Rough figures, taken from calculations and perturbed at random

According to approximate HSE06, the nearest-neighbour configuration of the Ti-on-Si substitution and the V_Si defect in 4H-SiC (remark: Ti_Si–v_Si(-4) may not be converged; Ti_Si–v_Si can rearrange into a lower defect) has a transition level above valence band (-3/-4) of 3.77 eV.
According to approximate HSE06, the N_O-N_O pair in monoclinic HfO2 has a transition level for +2/+1 relative to the VBM of 2.62 eV.
According to approximate HSE06, the Ca_Ga-Ge_Ga complex in wurtzite GaN (P63mc) has a position of the +1/0 level above the VBM of 0.18 eV.
At the approximate HSE06 level, N substituting for O in theta-Al2O3 shows a ε(+3/+2) above the valence band maximum of 0.05 eV.